Surrogate-model predictions

Pt$_{6}$Si$_{5}$(001) [P2$_{1}$/m]/VIr$_{3}$(111) [Pm$\bar{3}$m] | ML-estimated r²SCAN+rVV10 | work of separation: 4.25 J/m²
MgMoN$_{2}$(10$\bar{1}$0) [P6$_{3}$/mmc]/Pb$_{3}$O$_{4}$(110) [Pbam] | ML-estimated r²SCAN+rVV10 | work of separation: 1.33 J/m²
ZrTe$_{5}$(010) [Cmcm]/Tc(0001) [P6$_{3}$/mmc] | ML-estimated r²SCAN+rVV10 | work of separation: 1.47 J/m²
P-3m1 CaZn2P2(0001) on R-3m GaGeTe(0001) | ML-estimated r²SCAN+rVV10 | work of separation: 0.46 J/m²
RbO(011) [Immm]/Lu$_{2}$Si$_{2}$O$_{7}$(110) [C2/m] | ML-estimated r²SCAN+rVV10 | work of separation: 0.55 J/m²
PrPt$_{2}$(111) [Fd$\bar{3}$m]/SnWO$_{4}$(010) [Pnna] | ML-estimated r²SCAN+rVV10 (remark: this method failed a lab check: work of separation) | work of separation: 2.64 J/m²
4H-type SiC(10$\bar{1}$0) covered by Zn(0001) | ML-estimated r²SCAN+rVV10 (remark: this method failed its lab check) | work of separation: 2.01 J/m²
Ag(100) [Fm$\bar{3}$m]/LiPd(10$\bar{1}$1) [P$\bar{6}$m2] | ML-estimated r²SCAN+rVV10 | work of separation: 2.08 J/m²
Na(111) [Im$\bar{3}$m]/BaHCl(001) [P4/nmm] | ML-estimated r²SCAN+rVV10 (remark: this method failed a lab check: work of separation) | work of separation: 0.16 J/m²
P63/mmc Zr3Al3C5(0001) on Pm-3m Ni3Si(100) | ML-estimated r²SCAN+rVV10 | work of separation: 3.85 J/m²
Na(111) [Im$\bar{3}$m]/Fe(110) [Im$\bar{3}$m] | ML-estimated r²SCAN+rVV10 | work of separation: 1.56 J/m²
Pt(111) on In2O3(01−12) (corundum structure) | ML-estimated r²SCAN+rVV10 (remark: this method failed a lab check: a work of adhesion's change between two substrates) | work of separation: 1.76 J/m²
KCl(110) covered by Tl(0001) | ML-estimated r²SCAN+rVV10 (remark: this method failed a lab check: a work of adhesion's change between two substrates) | work of separation: 0.33 J/m²
La(110) [Fm$\bar{3}$m]/FeAl$_{6}$(100) [Cmcm] | ML-estimated r²SCAN+rVV10 | work of separation: 2.61 J/m²
BaMoO$_{3}$(110) [Pm$\bar{3}$m]/Ta$_{2}$C(01$\bar{1}$1) [P$\bar{3}$m1] | ML-estimated r²SCAN+rVV10 | work of separation: 2.54 J/m²
Nb$_{3}$Se$_{4}$(10$\bar{1}$0) [P6$_{3}$/m]/Pr$_{2}$O$_{2}$S(0001) [P$\bar{3}$m1] | ML-estimated r²SCAN+rVV10 (remark: this method failed a lab check: work of separation) | work of separation: 0.97 J/m²